Estimated by a model fitted to DFT

compound & theory & remark & work of separation [J/m^2] \\
\hline
tetragonal MnGa(001)/hexagonal Sm(0001) & ML-predicted r²SCAN+rVV10 & - & 2.7 \\
hexagonal Ti$_3$Se$_4$(11$\bar{2}$0)/hexagonal ZrB$_2$(11$\bar{2}$0) & ML-predicted r²SCAN+rVV10 & - & 1.43 \\
cubic Cu$_3$Au(110)/cubic LaRu$_2$(100) & ML-predicted r²SCAN+rVV10 & - & 3.1 \\
cubic TbHg(110)/cubic InSb(110) & ML-predicted r²SCAN+rVV10 & this method failed a lab check: work of separation & 1.46 \\
W(110) [Pm$\bar{3}$n]/orthorhombic ScAlO$_3$(001) & ML-predicted r²SCAN+rVV10 & this method failed a lab check: work of separation & 2.53 \\
hexagonal WN(10$\bar{1}$0)/hexagonal Ti$_2$AlC(0001) & ML-predicted r²SCAN+rVV10 & - & 4.6 \\
orthorhombic Zr$_3$AlN(001)/cubic CuAu$_3$(111) & ML-predicted r²SCAN+rVV10 & - & 3.21 \\
tetragonal TaTe$_4$(100)/hexagonal Ti(10$\bar{1}$0) & ML-predicted r²SCAN+rVV10 & - & 2.51 \\
cubic Co$_2$FeGa(111)/tetragonal YSi$_2$(001) & ML-predicted r²SCAN+rVV10 & - & 4.65 \\
K(110) bonded to baddeleyite-type HfO$_2$(111) & ML-predicted r²SCAN+rVV10 & this method failed a lab check: a work of adhesion's change between two substrates & 0.6 \\
monoclinic Nb$_2$O$_5$(100)/monoclinic Te$_2$O$_5$(001) & ML-predicted r²SCAN+rVV10 & - & 1.18 \\
tetragonal MnGa(001)/cubic CoSi(100) & ML-predicted r²SCAN+rVV10 & - & 3.62 \\
hexagonal Ta$_4$AlC$_3$(0001)/cubic CuAu$_3$(111) & ML-predicted r²SCAN+rVV10 & - & 3.92 \\
cubic RbMnF$_3$(100)/cubic InP(100) & ML-predicted r²SCAN+rVV10 & - & 0.91 \\
tetragonal RuO$_2$(100)/cubic KMgF$_3$(110) & ML-predicted r²SCAN+rVV10 & this method failed a lab check: work of separation & 1.37 \\
CoAl(110) bonded to TiAl-terminated Ti$_3$AlN(111) & ML-predicted r²SCAN+rVV10 & this method has passed no lab check, and failed one on pairs that react & 4.22 \\
Cd(0001) bonded to Pt-terminated PtCoO$_2$(0001) & ML-predicted r²SCAN+rVV10 & this method has passed no lab check, and failed one on pairs that react & 3.38 \\
hexagonal Ru(10$\bar{1}$0)/tetragonal Zr$_2$Ni(101) & ML-predicted r²SCAN+rVV10 & - & 5 \\
hexagonal YCu$_5$(0001)/hexagonal LaCu$_2$(10$\bar{1}$0) & ML-predicted r²SCAN+rVV10 & - & 2.95 \\
Pm-3m TiTc(100) on Pnma Ca2Si(100) & ML-predicted r²SCAN+rVV10 & this method failed a lab check: work of separation & 2.16 \\
Im-3m Fe(110) on P4/mmm BaNb7O9(001) & ML-predicted r²SCAN+rVV10 & - & 1.93 \\
hexagonal Mo$_2$GaC(10$\bar{1}$2)/orthorhombic Ca$_2$Si(100) & ML-predicted r²SCAN+rVV10 & this method failed a lab check: work of separation & 1.94 \\
cubic ScPdSb(100)/cubic Ge(100) & ML-predicted r²SCAN+rVV10 & - & 1.6 \\
P42/mnm SnO2(101) on R-3m Sb2Te3(0001) & ML-predicted r²SCAN+rVV10 & - & 0.44 \\